# A fitted model's guesses for real and hypothetical materials (not simulated directly)

Task: estimate the ML-r2SCAN+rVV10 with HSE06 band edges result for Pbam Ca2SnO4(101) on I4/mmm Na3PaF8(001).
Answer: valence band discontinuity ΔEv (positive if higher in Ca2SnO4) 2.88 eV

Task: estimate the ML-r²SCAN result for Y in Cu at 700 K.
Answer: grain boundary segregation free energy -1.42 eV

Task: estimate the ML-r2SCAN with HSE06 band edges result for the O_{i} defect in BeB2O4 (space group P1, no. 1) (remark: further charges may be stable).
Answer: ε(0/-) − Ev 4.60 eV

Task: estimate the ML-r²SCAN result for C3Se (space group P41212).
Answer: average linear thermal expansion coefficient at room temperature 15.7 ppm/K

Task: estimate the ML-PBE0 result for Hf2ZrB2Pb2O11 (space group Cmcm, no. 63).
Answer: estimated bandgap 5.02 eV

Task: estimate the ML-r²SCAN result for ZrVSi on AlN(10-10).
Answer: interfacial energy 2.03 J m-2

Task: estimate the ML-r2SCAN with HSE06 band edges result for an YPd3 contact on SiGe(110) (remark: this method failed a lab check).
Answer: electron barrier height 0.73 eV

Task: estimate the ML-r²SCAN result for Eu2V2O7Cl2 (space group C2/m).
Answer: effective hole mass 5.1 m0

Task: estimate the ML-RPBE result for the (010) TiGeO4 surface (space group Cmmm, no. 65).
Answer: DFT (RPBE) adsorption energy for H* 0.21 eV

Q: What does ML-PBE0 give for CdClF3 (space group P-6m2)?
A: The ε(0) is 6.7.

Task: estimate the ML-r²SCAN result for Ga3Pd4As (space group R-3m, no. 166).
Answer: modulus of elasticity in shear 23.1 GPa

Q: What does ML-r2SCAN+rVV10 with HSE06 band edges give for γ-AgI(100) contacted by hexagonal WN(10-10) (remark: this method failed a lab check)?
A: The electron barrier height is 1.76 eV.